Estimates for ideal, clean interfaces

ML-predicted r2SCAN+rVV10 gives a stannite Cu2CdSnTe4 (101)/CsCl-type TlCl (110) stack an ideal work of separation of 0.37 J/m².
ML-predicted r2SCAN+rVV10 gives Cmcm YSi(111) on I-42d AgGaSe2(110) (remark: this method failed a lab check: work of separation) an ideal work of separation of 1.38 J/m².
ML-predicted r2SCAN+rVV10 predicts that Pbca PdSe2(001) on Pnnm OsP2(101) has an ideal work of separation of 1.29 J/m².
ML-predicted r2SCAN+rVV10 predicts that Pb (111)/SrF2 (110) (remark: this method failed a lab check: a work of adhesion's change between two substrates) has an ideal work of separation of 0.33 J/m².
ML-predicted r2SCAN+rVV10 predicts that a hexagonal Ru (10-10)/rhombohedral RbLuS2 (0001) stack (remark: this method failed a lab check: work of separation) has an ideal work of separation of 0.55 J/m².
ML-predicted r2SCAN+rVV10 gives a cubic TiW (100) [bcc (100)]/tetragonal FePt (001) stack an ideal work of separation of 5.15 J/m².
ML-predicted r2SCAN+rVV10 gives Pd (001)/LiTaO3 (10−10) (remark: this method failed a lab check: a work of adhesion's change between two substrates) an ideal work of separation of 1.15 J/m².
ML-predicted r2SCAN+rVV10 predicts that a cubic TlBr (110)/cubic SiC2N4 (110) stack has an ideal work of separation of 0.15 J/m².